## a-P₁₇.₉Ta₈.₄Zr₂.₆O₇₁.₁
ML-r2SCAN with HSE06's shift results
remark: a learned potential made the glass; this method failed a lab check
predicted optical band gap (Tauc): 4.97 eV

## amorphous antimony-tellurium-selenium (8 at.% Sb, 47 at.% Te and 45 at.% Se)
ML-r2SCAN with HSE06's shift results
remark: a learned potential made the glass; this method failed a lab check
predicted optical band gap (Tauc): 0.67 eV

## amorphous Hf oxynitride with 63% N
ML-r2SCAN with HSE06's shift results
remark: a learned potential made the glass; this method failed a lab check
predicted optical band gap (Tauc): 2.99 eV

## amorphous Si48Al43B9 oxynitride with 25% N
ML-r2SCAN with HSE06's shift results
remark: a learned potential made the glass; this method failed a lab check
predicted optical band gap (Tauc): 5.58 eV

## amorphous niobium-tellurium-sulfur (44 at.% Nb, 16 at.% Te and 40 at.% S)
ML-r2SCAN with HSE06's shift results
remark: a learned potential made the glass; this method failed a lab check
predicted optical band gap (Tauc): 1.98 eV

## amorphous arsenic-tellurium-selenium (27 at.% As, 10 at.% Te and 63 at.% Se)
ML-r2SCAN with HSE06's shift results
remark: a learned potential made the glass; this method failed a lab check
predicted optical band gap (Tauc): 1.31 eV

## a-Al₃₁.₃Ta₉.₉O₃₂.₉N₂₅.₉
ML-r2SCAN with HSE06's shift results
remark: a learned potential made the glass; this method failed a lab check
predicted optical band gap (Tauc): 3.79 eV

## a-Ta₁₂.₈Hf₁₀.₈Lu₉.₂O₆₇.₃
ML-r2SCAN with HSE06's shift results
remark: a learned potential made the glass; this method failed a lab check
predicted optical band gap (Tauc): 4.93 eV

## amorphous tellurium-sulfur (62 at.% Te and 38 at.% S)
ML-r2SCAN with HSE06's shift results
remark: a learned potential made the glass; this method failed a lab check
predicted optical band gap (Tauc): 0.60 eV

## a-Al₂₅.₃Sr₁₈.₃O₅₆.₃
ML-r2SCAN with HSE06's shift results
remark: a learned potential made the glass; this method failed a lab check
predicted optical band gap (Tauc): 5.04 eV

## amorphous Ge17Te57Se26
ML-r2SCAN with HSE06's shift results
remark: a learned potential made the glass; this method failed a lab check
predicted optical band gap (Tauc): 0.81 eV

## amorphous arsenic-selenium-sulfur (3 at.% As, 40 at.% Se and 57 at.% S)
ML-r2SCAN with HSE06's shift results
remark: a learned potential made the glass; this method failed a lab check
predicted optical band gap (Tauc): 1.93 eV

## amorphous Ge38Sb27Te23Se12
ML-r2SCAN with HSE06's shift results
remark: a learned potential made the glass; this method failed a lab check
predicted optical band gap (Tauc): 0.35 eV

## a-Si₁₆.₆Al₁₅.₅Mg₅.₇O₆₂.₂
ML-r2SCAN with HSE06's shift results
remark: a learned potential made the glass; this method failed a lab check
predicted optical band gap (Tauc): 6.07 eV

## amorphous arsenic-tellurium-selenium (30 at.% As, 21 at.% Te and 49 at.% Se)
ML-r2SCAN with HSE06's shift results
remark: a learned potential made the glass; this method failed a lab check
predicted optical band gap (Tauc): 1.13 eV

## amorphous Se49Ga30La21 oxide
ML-r2SCAN with HSE06's shift results
remark: a learned potential made the glass; this method failed a lab check
predicted optical band gap (Tauc): 4.73 eV